crystal	theory	remark	result
Sr0.5Pb0.5ZrO3/Y0.5Bi0.5Al0.25Sc0.75O3 on SrTiO3(001)	an ML model of a dielectric-dependent hybrid + SOC	this method failed a lab check	conduction band lineup (Y₀.₅Bi₀.₅Al₀.₂₅Sc₀.₇₅O₃ measured from Sr₀.₅Pb₀.₅ZrO₃) 0.05 eV
KTaO3/SrZrO3 on PbZrO3(001)	an ML model of a dielectric-dependent hybrid + SOC	this method failed a lab check	conduction band lineup (SrZrO₃ measured from KTaO₃) 1.86 eV
CaZr₀.₂₅Hf₀.₇₅O₃/YScO₃ heterostructure, pseudomorphic on SrTiO₃(001)	an ML model of a dielectric-dependent hybrid + SOC	this method failed a lab check	conduction band lineup (YScO₃ measured from CaZr₀.₂₅Hf₀.₇₅O₃) 0.77 eV
La0.5Bi0.5YO3/SrSnO3 on Ba0.5Pb0.5SnO3(001)	an ML model of a dielectric-dependent hybrid + SOC	this method failed a lab check	conduction band lineup (SrSnO₃ measured from La₀.₅Bi₀.₅YO₃) -1.48 eV
YScO₃/La₀.₅Bi₀.₅GaO₃ heterostructure, pseudomorphic on AgNbO₃(001)	an ML model of a dielectric-dependent hybrid + SOC	this method failed a lab check	conduction band lineup (La₀.₅Bi₀.₅GaO₃ measured from YScO₃) -1.94 eV
β-In0.25Ga1.75O3/β-Al0.5In0.5GaO3 on β-Ga2O3(−201)	an ML model of a dielectric-dependent hybrid + SOC	this method failed a lab check	conduction band lineup (β-Al₀.₅In₀.₅GaO₃ measured from β-In₀.₂₅Ga₁.₇₅O₃) 0.14 eV
BaHf₀.₅Ti₀.₅O₃/LaAl₀.₂₅Sc₀.₇₅O₃ heterostructure, pseudomorphic on La₀.₅Bi₀.₅LuO₃(001)	an ML model of a dielectric-dependent hybrid + SOC	this method failed a lab check	conduction band lineup (LaAl₀.₂₅Sc₀.₇₅O₃ measured from BaHf₀.₅Ti₀.₅O₃) 2.00 eV
BaTiO₃/PbSnO₃ heterostructure, pseudomorphic on SrHf₀.₅Sn₀.₅O₃(001)	an ML model of a dielectric-dependent hybrid + SOC	this method failed a lab check	conduction band lineup (PbSnO₃ measured from BaTiO₃) 0.22 eV
PbTiO₃/Y₀.₅Bi₀.₅ScO₃ heterostructure, pseudomorphic on PrScO₃(001)	an ML model of a dielectric-dependent hybrid + SOC	this method failed a lab check	conduction band lineup (Y₀.₅Bi₀.₅ScO₃ measured from PbTiO₃) 1.60 eV
β-Al₀.₇₅Ga₁.₂₅O₃/β-Al₁.₂₅In₀.₅Ga₀.₂₅O₃ heterostructure, pseudomorphic on β-Ga₂O₃(−201)	an ML model of a dielectric-dependent hybrid + SOC	this method failed a lab check	conduction band lineup (β-Al₁.₂₅In₀.₅Ga₀.₂₅O₃ measured from β-Al₀.₇₅Ga₁.₂₅O₃) 0.05 eV
Ca0.5Pb0.5ZrO3/Sr0.5Ca0.5Zr0.75Ti0.25O3 on KTaO3(001)	an ML model of a dielectric-dependent hybrid + SOC	this method failed a lab check	conduction band lineup (Sr₀.₅Ca₀.₅Zr₀.₇₅Ti₀.₂₅O₃ measured from Ca₀.₅Pb₀.₅ZrO₃) -0.90 eV
Sr₀.₅Ca₀.₅SnO₃/Sr₀.₅Ca₀.₅Sn₀.₅Ti₀.₅O₃ heterostructure, pseudomorphic on SrTiO₃(001)	an ML model of a dielectric-dependent hybrid + SOC	this method failed a lab check	conduction band lineup (Sr₀.₅Ca₀.₅Sn₀.₅Ti₀.₅O₃ measured from Sr₀.₅Ca₀.₅SnO₃) 0.71 eV
β-In₀.₂₅Ga₁.₇₅O₃/β-Al₁.₅Ga₀.₅O₃ heterostructure, pseudomorphic on β-AlGaO₃(−201)	an ML model of a dielectric-dependent hybrid + SOC	this method failed a lab check	conduction band lineup (β-Al₁.₅Ga₀.₅O₃ measured from β-In₀.₂₅Ga₁.₇₅O₃) 1.39 eV
BaTiO₃/Sr₀.₅Ca₀.₅ZrO₃ heterostructure, pseudomorphic on KTaO₃(001)	an ML model of a dielectric-dependent hybrid + SOC	this method failed a lab check	conduction band lineup (Sr₀.₅Ca₀.₅ZrO₃ measured from BaTiO₃) 2.04 eV
β-AlGaO₃/β-Al₁.₅In₀.₅O₃ heterostructure, pseudomorphic on β-Ga₂O₃(010)	an ML model of a dielectric-dependent hybrid + SOC	this method failed a lab check	conduction band lineup (β-Al₁.₅In₀.₅O₃ measured from β-AlGaO₃) -0.29 eV
La₀.₅Bi₀.₅ScO₃/CaSnO₃ heterostructure, pseudomorphic on SrTiO₃(001)	an ML model of a dielectric-dependent hybrid + SOC	this method failed a lab check	conduction band lineup (CaSnO₃ measured from La₀.₅Bi₀.₅ScO₃) -0.30 eV
Ca₀.₅Pb₀.₅Zr₀.₅Hf₀.₅O₃/NaTaO₃ heterostructure, pseudomorphic on SrSnO₃(001)	an ML model of a dielectric-dependent hybrid + SOC	this method failed a lab check	conduction band lineup (NaTaO₃ measured from Ca₀.₅Pb₀.₅Zr₀.₅Hf₀.₅O₃) -1.49 eV
PbHf₀.₇₅Ti₀.₂₅O₃/Ba₀.₅Sr₀.₅TiO₃ heterostructure, pseudomorphic on LaAlO₃(001)	an ML model of a dielectric-dependent hybrid + SOC	this method failed a lab check	conduction band lineup (Ba₀.₅Sr₀.₅TiO₃ measured from PbHf₀.₇₅Ti₀.₂₅O₃) -0.47 eV
BaHf₀.₇₅Ge₀.₂₅O₃/NaNbO₃ heterostructure, pseudomorphic on PbHfO₃(001)	an ML model of a dielectric-dependent hybrid + SOC	this method failed a lab check	conduction band lineup (NaNbO₃ measured from BaHf₀.₇₅Ge₀.₂₅O₃) -2.51 eV
Ba₀.₅Pb₀.₅HfO₃/SrHf₀.₅Sn₀.₅O₃ heterostructure, pseudomorphic on BaSn₀.₅Ge₀.₅O₃(001)	an ML model of a dielectric-dependent hybrid + SOC	this method failed a lab check	conduction band lineup (SrHf₀.₅Sn₀.₅O₃ measured from Ba₀.₅Pb₀.₅HfO₃) 1.65 eV
PbTiO₃/Sr₀.₅Pb₀.₅Hf₀.₅Ti₀.₅O₃ heterostructure, pseudomorphic on NaNbO₃(001)	an ML model of a dielectric-dependent hybrid + SOC	this method failed a lab check	conduction band lineup (Sr₀.₅Pb₀.₅Hf₀.₅Ti₀.₅O₃ measured from PbTiO₃) 0.81 eV
BaSnO₃/Sr₀.₅Ca₀.₅Hf₀.₂₅Sn₀.₇₅O₃ heterostructure, pseudomorphic on Ba₀.₅Ca₀.₅HfO₃(001)	an ML model of a dielectric-dependent hybrid + SOC	this method failed a lab check	conduction band lineup (Sr₀.₅Ca₀.₅Hf₀.₂₅Sn₀.₇₅O₃ measured from BaSnO₃) 1.87 eV
β-Al₁.₂₅Ga₀.₇₅O₃/β-Ga₂O₃ heterostructure, pseudomorphic on β-Ga₂O₃(001)	an ML model of a dielectric-dependent hybrid + SOC	this method failed a lab check	conduction band lineup (β-Ga₂O₃ measured from β-Al₁.₂₅Ga₀.₇₅O₃) -1.10 eV
KNbO₃/LaAl₀.₇₅Y₀.₂₅O₃ heterostructure, pseudomorphic on BiInO₃(001)	an ML model of a dielectric-dependent hybrid + SOC	this method failed a lab check	conduction band lineup (LaAl₀.₇₅Y₀.₂₅O₃ measured from KNbO₃) 3.06 eV
β-Al₀.₇₅Ga₁.₂₅O₃/β-Al₀.₂₅In₀.₅Y₁.₂₅O₃ heterostructure, pseudomorphic on β-In₀.₂₅Ga₁.₇₅O₃(010)	an ML model of a dielectric-dependent hybrid + SOC	this method failed a lab check	conduction band lineup (β-Al₀.₂₅In₀.₅Y₁.₂₅O₃ measured from β-Al₀.₇₅Ga₁.₂₅O₃) 0.46 eV
β-Al₀.₅In₀.₅GaO₃/β-Al₁.₂₅Ga₀.₇₅O₃ heterostructure, pseudomorphic on β-Al₀.₅Ga₁.₅O₃(010)	an ML model of a dielectric-dependent hybrid + SOC	this method failed a lab check	conduction band lineup (β-Al₁.₂₅Ga₀.₇₅O₃ measured from β-Al₀.₅In₀.₅GaO₃) 1.51 eV
PbZr₀.₂₅Ti₀.₇₅O₃/SrHf₀.₇₅Sn₀.₂₅O₃ heterostructure, pseudomorphic on K₀.₅Na₀.₅TaO₃(001)	an ML model of a dielectric-dependent hybrid + SOC	this method failed a lab check	conduction band lineup (SrHf₀.₇₅Sn₀.₂₅O₃ measured from PbZr₀.₂₅Ti₀.₇₅O₃) 2.80 eV
β-Ga₂O₃/β-Al₁.₂₅Ga₀.₇₅O₃ heterostructure, pseudomorphic on β-Al₀.₂₅In₀.₂₅Ga₁.₅O₃(001)	an ML model of a dielectric-dependent hybrid + SOC	this method failed a lab check	conduction band lineup (β-Al₁.₂₅Ga₀.₇₅O₃ measured from β-Ga₂O₃) 1.06 eV
SrSnO3/Ba0.5Sr0.5Sn0.25Ti0.75O3 on BaGeO3(001)	an ML model of a dielectric-dependent hybrid + SOC	this method failed a lab check	conduction band lineup (Ba₀.₅Sr₀.₅Sn₀.₂₅Ti₀.₇₅O₃ measured from SrSnO₃) -0.35 eV
Y₀.₅Bi₀.₅Al₀.₂₅In₀.₇₅O₃/Sr₀.₅Ca₀.₅HfO₃ heterostructure, pseudomorphic on PbHf₀.₇₅Sn₀.₂₅O₃(001)	an ML model of a dielectric-dependent hybrid + SOC	this method failed a lab check	conduction band lineup (Sr₀.₅Ca₀.₅HfO₃ measured from Y₀.₅Bi₀.₅Al₀.₂₅In₀.₇₅O₃) 1.19 eV
SrSnO₃/YScO₃ heterostructure, pseudomorphic on SrTiO₃(001)	an ML model of a dielectric-dependent hybrid + SOC	this method failed a lab check	conduction band lineup (YScO₃ measured from SrSnO₃) 2.96 eV
β-AlGaO₃/β-Al₀.₂₅In₀.₂₅Ga₁.₅O₃ heterostructure, pseudomorphic on β-Ga₂O₃(001)	an ML model of a dielectric-dependent hybrid + SOC	this method failed a lab check	conduction band lineup (β-Al₀.₂₅In₀.₂₅Ga₁.₅O₃ measured from β-AlGaO₃) -0.89 eV